Surrogate-model predictions for known or invented materials (not calculations)

[ML-r2SCAN+rVV10] cubic CoAl(100)/wurtz-stannite AgCd2GaS4(100) interface: minimum interfacial distance = 2.2 Å
[ML-r2SCAN+rVV10] cubic TiPtGe(110)/rhombohedral CuInO2(01-12) interface: minimum interfacial distance = 1.9 Å
[ML-r2SCAN+rVV10] tetragonal SnF4(001)/cubic BaSnO3(110) interface: minimum interfacial distance = 2.2 Å
[ML-r2SCAN+rVV10] P-62m Pt2Ge(10-10) on P-3m1 CaO2H2(0001): minimum interfacial distance = 2.1 Å